Estimates for ideal, clean interfaces

Within ML-r2SCAN+rVV10, Fm-3m Co2FeAl(100) on Pnma SrHfO3(010) (remark: this method failed a lab check: work of separation) is found to have an interface separation energy of 2.8 J m-2.